# Surrogate-model predictions for known or invented materials (not simulated directly)

According to ML-r2SCAN meta-GGA, Ti4Mo3Zn (Pmmm) has a reflectance at a wavelength of 633 nm of 58.3 %.
At the ML-r2SCAN+rVV10 level, Li3Nb2Te8S5 (P4mm) shows a reflectance at a wavelength of 633 nm of 40.9 %.
At the ML-r2SCAN meta-GGA level, Sr4La7GaAu12 (P4/mmm) shows a reflectance at a wavelength of 633 nm of 61.4 %.
At the ML-r2SCAN meta-GGA level, Ta3Mo2B2 (Cmmm) shows a reflectance at a wavelength of 633 nm of 55.2 %.